These calculated values have been blurred a little, so none is exact.

For reference, the approximate r2SCAN+rVV10 with HSE06 band edges valence band offset of Zn2SnO4 with respect to CaPtO3 for the orthorhombic Zn2SnO4(001) [spinel (100)]/post-perovskite CaPtO3(011) heterojunction is about -0.94 eV.
With the approximate r2SCAN+rVV10 with HSE06 band edges functional, the valence band offset of Bi2S3 with respect to HgCdTe2 for Pnma Bi2S3(100) on P-4m2 HgCdTe2(100) [zincblende (110)] works out to about -0.7 eV.
At the approximate r2SCAN+rVV10 with HSE06 band edges level, the valence band offset of CdZnTe2 with respect to ZrCl2 for the tetragonal CdZnTe2(112) [zincblende (110)]/rhombohedral ZrCl2(0001) heterojunction is -1.06 eV.
Using approximate r2SCAN+rVV10 with HSE06 band edges, we find that the valence band offset of Be2C with respect to PrAlO3 for the antifluorite Be2C(111)/rhombohedral PrAlO3(10-11) heterojunction (remark: 4f levels left out) is 4.3 eV.
We report the approximate r2SCAN+rVV10 with HSE06 band edges valence band offset of Si3Ge with respect to Sb2Se3 for the tetragonal Si3Ge(110) [diamond structure (100)]/orthorhombic Sb2Se3(100) heterojunction as -0.10 eV.
Approximate r2SCAN+rVV10 with HSE06 band edges predicts the valence band offset of AgGaS2 with respect to MgAl2O4 for the tetragonal AgGaS2(101)/cubic MgAl2O4(100) heterojunction to be 2.94 eV.
Approximate r2SCAN+rVV10 with HSE06 band edges predicts the valence band offset of ZrO2 with respect to GaN for the ferroelectric orthorhombic ZrO2(210)/hexagonal GaN(11-20) heterojunction to be -2.14 eV.
Within approximate r2SCAN+rVV10 with HSE06 band edges, the valence band offset of BaTiO3 with respect to PbS for R3m BaTiO3(11-20) on Fm-3m PbS(100) comes to about -2.63 eV.
According to approximate r2SCAN+rVV10 with HSE06 band edges, the valence band offset of Ar with respect to K2MgH4 for the cubic Ar(100)/tetragonal K2MgH4(001) heterojunction equals about -7.21 eV.
The valence band offset of K2SiF6 with respect to CsS for the cubic K2SiF6(110)/orthorhombic CsS(011) heterojunction, according to approximate r2SCAN+rVV10 with HSE06 band edges, is about -6.2 eV.
Here the valence band offset of BaTe3 with respect to BN for the tetragonal BaTe3(001)/c-BN(100) heterojunction is given by approximate r2SCAN+rVV10 with HSE06 band edges as 3.17 eV.
Evaluating the valence band offset of SrBi2O4 with respect to ZnSnAs2 for C2/m SrBi2O4(100) on I-42d ZnSnAs2(110) with approximate r2SCAN+rVV10 with HSE06 band edges gives about -2.25 eV.
